Estimates for ideal, clean interfaces

fcc Ni(111) on top of cubic Cu3Au(100); estimated r2SCAN+rVV10; interfacial work of separation 3.77 J/m2
TaN(10-10) [P-6m2] on top of tetragonal Ba2CaWO6(112); estimated r2SCAN+rVV10 (remark: this method failed a lab check: work of separation); interfacial work of separation 1.47 J/m2
Zr(0001)/ReB2(10−10); estimated r2SCAN+rVV10 (remark: this method has passed no lab check, and failed one on pairs that react); interfacial work of separation 5.5 J/m2
Sn(100)/Zr-terminated SrZrO3(010); estimated r2SCAN+rVV10 (remark: this method failed a lab check: a work of adhesion's change between two substrates); interfacial work of separation 0.69 J/m2